Estimates from a network trained on simulations for possibly hypothetical materials

Crystal	Theory	Result
ZrSiO₄ (100) grown on Na₃P (0001)	ML-r²SCAN+rVV10 with HSE06 band edges	barrier height for holes going from ZrSiO₄ to Na₃P -4.58 eV
KMgF₃ (100) grown on Ba₃P₁₄ (010)	ML-r²SCAN+rVV10 with HSE06 band edges	barrier height for holes going from KMgF₃ to Ba₃P₁₄ -4.43 eV
LiF (100) grown on Al (100) (Fd3̄m)	ML-r²SCAN+rVV10 with HSE06 band edges	barrier height for holes going from LiF to Al -5.55 eV
Pmmm KAuO2(010) on P-4m2 HgCdTe2(112) [zincblende (110)]	ML-r²SCAN+rVV10 with HSE06 band edges	barrier height for holes going from KAuO₂ to HgCdTe₂ -0.01 eV